ML estimates for materials that may not exist.

Task: estimate the ML model of the study of adsorption in HSE06+D4 (starting from r2SCAN's structures) result for a trigonal SrPtTeO₆(101̄1) slab [P312].
Answer: adsorption energy of O by HSE06+D4 2.17 eV